Estimates, from a fitted model

Just to confirm, the room-temperature ML-estimated bulk modulus K of Y₀.₉₈Eu₀.₀₂NbO₄ is 177 GPa.